Surrogate-model predictions

{"compound": "4H-SiC", "space_group": "P63mc", "system": "Al on C's site next to interstitial O", "method": "ML-estimated HSE06", "remark": "shallow levels aren't counted", "(0/-1) acceptor level above the valence band [eV]": 2.02}
{"compound": "monoclinic HfO2", "space_group": "P21/c", "system": "P on O's site next to Ta on Hf's site", "method": "estimated HSE06", "binding energy of the complex (Fermi energy at mid-gap, positive = bound) [eV]": 0.72}
{"compound": "monoclinic ZrO2", "space_group": "P21/c", "system": "S on O's site next to interstitial Ni", "method": "estimated HSE06", "remark": "shallow levels aren't counted", "(+6/+4) transition level below the conduction band [eV]": 4.16}
{"compound": "theta-aluminium oxide", "space_group": "C2/m, monoclinic", "system": "Al self-interstitial complexed with an Al-on-O antisite (Al(i)–Al(O))", "method": "ML-estimated HSE06", "remark": "shallow levels aren't counted", "(+2/0) transition level below the conduction band [eV]": 1.19}
{"compound": "hexagonal gallium(III) nitride", "system": "substitutional Ta on the Ga site complexed with substitutional S on the N site (Ta(Ga)–S(N))", "method": "estimated HSE06", "binding energy of the complex ((S(N)–Ta(Ga)) (q = +3) formed from S(N) (q = +1) + Ta(Ga) (q = +2), positive = bound) [eV]": -1.27}